Neural-network predictions for materials that may not exist (not simulated directly):

ML-r2SCAN+rVV10 run on Co (0001) on a NbSi2 (0001) (C40 type) substrate (remark: this method failed a lab check) finished: work of separation = 4.51 J/m²
ML-r²SCAN run on BaMg2Sn (P4/nmm) finished: energy of formation = -0.44 eV/atom
ML-r2SCAN+rVV10 run on Fd-3m MgCu2(110) on Pm-3m BaSnO3(100) (remark: this method failed a lab check) finished: work of separation = 2.41 J/m²
ML-r2SCAN with HSE06's shift run on amorphous Hf67Co15Te13Ta5 oxide (remark: a learned potential made the glass; this method failed a lab check) finished: predicted Tauc gap = 4.33 eV